Estimated by a model fitted to DFT

| Compound | Method | Remark | Result |
|---|---|---|---|
| NiAs(10-10)/YP(100) stack | ML-r2SCAN+rVV10 | - | interface separation energy 0.94 J/m2 |
| TiB2(0001)/PtAl(100) stack | ML-r2SCAN+rVV10 | - | interface separation energy 4.31 J/m2 |
| orthorhombic SrZrO3(101)/NdOBr(001) stack | ML-r2SCAN+rVV10 | - | interface separation energy 0.45 J/m2 |
| Si(100)/SrO2(001) stack | ML-r2SCAN+rVV10 | - | interface separation energy 2.86 J/m2 |
| Pt3Ge2(100)/MgBr2(0001) stack | ML-r2SCAN+rVV10 | this method failed a lab check: work of separation | interface separation energy 0.37 J/m2 |
| Pm-3m VIr3(111) on P63/mmc NbSe2(0001) | ML-r2SCAN+rVV10 | - | interface separation energy 1.81 J/m2 |
| Ta2Ni(211)/tetragonal BaTiO3(210) stack | ML-r2SCAN+rVV10 | this method failed a lab check: work of separation | interface separation energy 2.71 J/m2 |
| CaCl2(010)/Ca4Sb2O(001) stack | ML-r2SCAN+rVV10 | - | interface separation energy 0.27 J/m2 |
| Ru(0001)/SiO2(001) [I-42d] stack | ML-r2SCAN+rVV10 | this method failed a lab check: work of separation | interface separation energy 1.77 J/m2 |
| TiH2(101)/NbP(001) stack | ML-r2SCAN+rVV10 | - | interface separation energy 3.2 J/m2 |
| MoSi2(101)/cubic SrZrO3(100) stack | ML-r2SCAN+rVV10 | this method failed a lab check: work of separation | interface separation energy 1.84 J/m2 |
| Cr2AlC(0001)/trigonal SiO2(01-11) stack | ML-r2SCAN+rVV10 | this method failed a lab check: work of separation | interface separation energy 2.37 J/m2 |
| Ir(001) on TiSi(210) (FeB structure) | ML-r2SCAN+rVV10 | this method has passed no lab check, and failed one on pairs that react | work of interfacial separation per unit area 5.17 J/m2 |
| Ru(0001) on S-ended Ti2SC(0001) (211 MAX structure) | ML-r2SCAN+rVV10 | this method has passed no lab check, and failed one on pairs that react | work of interfacial separation per unit area 2.49 J/m2 |
| InBi(001)/Ru(0001) stack | ML-r2SCAN+rVV10 | - | interface separation energy 2.21 J/m2 |
| TaC(100)/CoAl(100) stack | ML-r2SCAN+rVV10 | - | interface separation energy 4.29 J/m2 |